Estimates for ideal, clean interfaces

Compound, Functional, Remark, Interfacial work of separation [J/m^2]
Ir (100) grown on Ti₂GaC (0001), ML-r²SCAN+rVV10, -, 6.97
Ta (110)/Y₂Si₂O₇ (111) stack, ML-r²SCAN+rVV10, this method failed a lab check: a work of adhesion's change between two substrates, 1.44